# Approximate values from a learned model (not calculations)

[an ML model of the study of a defect (r2SCAN+rVV10, against HSE06's band edges)] Ir2GeTe3 (#9), Ar interstitial (remark: further charges may be stable): ΔH_f of the defect at E_F = E_VBM + E_g/2 in its most favorable growth limit = 4.6 eV
[an ML model of the study of a defect (r2SCAN+rVV10, against HSE06's band edges, with one trapped carrier's self-interaction removed)] Na2Te2 (Pbam), interstitial O (remark: further charges may be stable): ΔH_f of the defect at E_F = E_VBM + E_g/2 in its most favorable growth limit = 1.2 eV
[ML-r2SCAN with HSE06 band edges] Cu2NiGeS4 (#82), Li incorporated on the Ni sublattice, growth conditions giving the lowest defect formation energy (remark: further charges may be stable): formation energy (E_F = E_g/2) = 0.2 eV
[ML-r2SCAN+rVV10 with HSE06 band edges] neodymium copper titanium selenide (Nd2CuTiSe5) (#36), Nd on the Ti site, growth conditions giving the lowest defect formation energy (remark: further charges may be stable): formation energy (E_F = E_g/2) = 1.3 eV
[an ML model of the study of a defect (r2SCAN, against HSE06's band edges)] Ti2ON2 (P1), Na on Ti's site (remark: further charges may be stable): ΔH_f of the defect at E_F = E_VBM + E_g/2 in its most favorable growth limit = 4.2 eV
[an ML model of the study of a defect (r2SCAN+rVV10, against HSE06's band edges, with one trapped carrier's self-interaction removed)] ordered In0.5Al0.5Sb (#115), Si incorporated on the Sb sublattice (remark: further charges may be stable): ΔH_f of the defect at E_F = E_VBM + E_g/2 in its most favorable growth limit = 0.4 eV
[ML-r2SCAN with HSE06 band edges] strontium tungstate (#88), La incorporated on the Sr sublattice, growth conditions giving the lowest defect formation energy (remark: further charges may be stable): formation energy (E_F = E_g/2) = -1.2 eV
[ML-r2SCAN with HSE06 band edges] Cu2InBSe4 (#82), Th incorporated on the In sublattice, growth conditions giving the lowest defect formation energy (remark: further charges may be stable): formation energy (E_F = E_g/2) = 2.0 eV